Estimated by a model fitted to DFT

Calculations on the Cu_i defect adjacent to the Ba_C substitutional defect in 4H-SiC with surrogate HSE06 yield a binding energy, neutral complex from neutral partners of 2.22 eV.

Calculations on the Se_O-Ti_Hf pair in monoclinic HfO2 with ML-HSE06 yield a binding energy (positive if they attract) (Se_O(+2) + Ti_Hf(0) → Se_O–Ti_Hf(+2)) of 0.84 eV.